Neural-network predictions for real and hypothetical materials (not first-principles results)

Task: estimate the ML-r2SCAN meta-GGA result for Cu3Ag3MoAs3O13 (P1).
Answer: formation energy -1.0 eV per atom